Estimated by a model fitted to DFT

Compound & Theory & Remark & Separation work [J m⁻²] \\
\hline
film of TaB (010) [Cmcm] on NiSi$_{3}$P$_{4}$ (100) [I$\bar{4}$2m] & surrogate r2SCAN+rVV10 & this method failed a lab check: work of separation & 3.9 \\